Estimates, from a fitted model

For each compound: ML-estimated shear modulus [GPa]; ML-estimated Debye characteristic temperature [K]; ML-estimated highest zone-centre phonon frequency [cm-1]
BaTl2SiTe4, 10.3 130 340
Ho0.2P0.8, 43.4 380 490
Ba3ZnIrO6, 40.2 290 640
Cs2KCuBr5, 5.7 120 220
BaCo(SiO3)2, 42.0 440 1100
Eu3NbAl7Se16, 19.8 220 410
Hf3Ga2Pt6, 66 230 210
MgTa4N3, 141 390 610
Sr0.03Ca0.97O, 78 630 370
CoCuNi, 67 410 290
Pt0.79Ru0.21, 96 280 190
MgSi6Pt4, 62 330 420
CPO3, 10.4 300 1700
NbC0.8772N0.0868, 186 700 690
Ca0.005Tl0.995HO2, 26.3 250 1800
Lu3H2, 34.7 240 840